ML-r2SCAN gives the yttrium bismuth telluride YBiTe3 (R-3) an E_form of -0.93 eV/atom. ML-r2SCAN predicts that the yttrium cobalt carbide YCo3C (Pm-3m) has an electron-phonon resistivity at 300 K of 26.5 μΩ cm. ML-r2SCAN predicts that the LaPb3–InAlAs2(001) interface has an interfacial energy σ of -0.10 J m⁻². ML-r2SCAN+U gives the nickel uranium oxide NiU2O6 (P321) an E_form of -3.02 eV/atom. ML-r2SCAN predicts that YZr8Au3F44 (P21) has a total (electronic + ionic) dielectric constant of 7.4. ML-r2SCAN+rVV10 predicts that monolayer zirconium disulfide supported on gold(111) has a work per unit area to rigidly separate the interface of 0.62 J m⁻². an ML model of the study of a defect (r2SCAN, against HSE06's band edges) gives H in an interstitial position (H_i) in cadmium beryllium oxide Cd3BeO4 (Pmn21) (remark: further charges may be stable) an E_f(defect) at E_F = (E_V + E_C)/2 for the most favorable chemical potentials of -0.42 eV. ML-r2SCAN gives intermetallic TiV2Mn2Co (P-3m1) a plasma energy ħω_p of 3.39 eV. ML-DD-r2SCANH with spin-orbit coupling gives the tantalum tungsten oxide Ta2W2O11 (Imm2) an estimated energy band gap of 4.24 eV. ML-r2SCAN predicts that MgHf2N2S2 (R-3m) has an E_form of -1.90 eV/atom. an ML model of a dielectric-dependent hybrid + spin-orbit coupling predicts that PbHf0.75Sn0.25O3/LaScO3 on LaInO3(001) (remark: this method failed a lab check) has a CBO (LaScO3 relative to PbHf0.75Sn0.25O3) of 1.95 eV. ML-r2SCAN+rVV10 with HSE06 band edges gives monolayer bismuth selenide supported on Nb2CS2 (remark: this method failed a lab check) an E_c − E_F at the interface of 0.17 eV. ML-r2SCAN on a learned potential's paths gives O diffusion via vacancies in titanium osmium oxide TiOs7O16 (Immm) (path: the easiest) a diffusion energy barrier of 1.96 eV. ML-r2SCAN gives melt-quenched amorphous Nb26.4Ca6.2O58N9.4 (remark: a learned potential made the glass) a zero-frequency dielectric constant of 24.2. ML-r2SCAN+rVV10 predicts that NbIr(100) grown on hexagonal gallium nitride (11-20) (remark: this method failed a lab check) has a work of separation of 3.19 J m⁻². ML-HSE06 + spin-orbit coupling gives Al0.4375Ga0.5625As0.25Sb0.75/ZnTe on GaSb(001) (remark: this method failed a lab check) a CBO (ZnTe relative to Al0.4375Ga0.5625As0.25Sb0.75) of 0.44 eV. an ML model of the study of a defect (r2SCAN+rVV10, against HSE06's band edges, with one trapped carrier's self-interaction removed) predicts that a missing Bi atom (v_Bi) in bismuth gallium oxide BiGaO3 (Pm) (remark: further charges may be stable) has an E_f(defect) at E_F = (E_V + E_C)/2 for the most favorable chemical potentials of 1.82 eV. ML-r2SCAN gives the lithium uranium oxide Li4UO5 (I4/m) an effective mass of a hole (m*_h) of 2.76 mₑ. ML-r2SCAN gives ScMnGa5 (P-31m) a plasma energy ħω_p of 3.65 eV. ML-r2SCAN gives AlRh on amorphous HfO2 with 2 O/nm² between them (remark: a learned potential made the glass) an unrelaxed W_ad of 3.12 J m⁻². ML-r2SCAN gives a MoSb/a-ZrO2 gate stack (remark: a learned potential made the glass; this method failed a lab check) an EWF of 4.48 eV. ML-r2SCAN+rVV10 gives melt-quenched amorphous germanium-tellurium-selenium (15 at.% Ge, 31 at.% Te and 54 at.% Se) (remark: a learned potential made the glass) a density ρ of 4.75 g/cc. ML-r2SCAN gives the (010) surface of La2Mn2Zn (Cmce) a work function φ of 2.72 eV. ML-HSE06 gives SbSIF8 (Pmn21) an estimated energy band gap of 4.77 eV.